Estimates from a network trained on simulations for real and hypothetical materials (not first-principles results).

According to ML-r2SCAN+rVV10 with HSE06 band edges, trigonal Si₃N₄(101̄0) grown on orthorhombic YF₃(010) has a valence band step from YF₃ to Si₃N₄ of 4.6 eV.
According to ML-r2SCAN+rVV10 with HSE06 band edges, monoclinic ZnSiO₃(100) grown on cubic PbS(100), coincidence cell 2 has a valence band step from PbS to ZnSiO₃ of -3.1 eV.
According to ML-r2SCAN+rVV10 with HSE06 band edges, rhombohedral CaSnO₃(0001) grown on cubic SrO(100), coincidence cell 2 has a valence band step from SrO to CaSnO₃ of -1.5 eV.
At the ML-r2SCAN+rVV10 with HSE06 band edges level, R-3m NaLuS2(10-14) on Fm-3m SrF2(110) shows a valence band step from SrF₂ to NaLuS₂ of 4.9 eV.